# Learned estimates of DFT results for materials that may not exist (not simulated directly)

- tetragonal Sn (#139), dilute Au solute: ML-DFT (r2SCAN) solution energy relative to the elemental solute 0.17 eV
- InxAl1−xP (x = 0.875)/In0.5625Al0.4375As0.875P0.125 heterojunction (substrate: InP(001)): ML-HSE06 + spin-orbit coupling (remark: this method failed a lab check) conduction band offset ΔE_c (positive if lower in the first layer) 0.02 eV